Compound & Symmetry & System & Method & VBM depth below vacuum [eV] \\
\hline
Au$_{3}$Cu$_{4}$YO$_{12}$(110) slab & Im$\bar{3}$, #204 & from the bulk band edges & ML-DFT-HSE06 & 7.32 \\
LuNbO3 & P21 & (10-2) surface, from the bulk band edges & ML-DFT-HSE06 & 4.01 \\
V$_{2}$Te$_{9}$(11$\bar{1}$) slab & C2/c, #15 & from the bulk band edges & ML-r²SCAN+rVV10 & 4.83 \\
Sb$_{2}$OS$_{2}$(10$\bar{1}$) slab & P$\bar{1}$, #2 & from the bulk band edges & ML-r²SCAN+rVV10 & 5.36 \\
Y$_{3}$LaS$_{6}$(20$\bar{3}$) slab & P2$_{1}$/m, #11 & from the bulk band edges & ML-DFT-HSE06 & 6.55 \\
AlInZn$_{4}$O$_{7}$(0001) slab & P6$_{3}$/mmc, #194 & from the bulk band edges & ML-DFT-r2SCAN & 6.08 \\
Ag2SiS3 & Cc & (010) surface, from the bulk band edges & ML-DFT-HSE06 & 6.43 \\
Sn$_{3}$Ba$_{4}$O$_{10}$(110) slab & I4/mmm, #139 & from the bulk band edges & ML-DFT-r2SCAN & 6.27 \\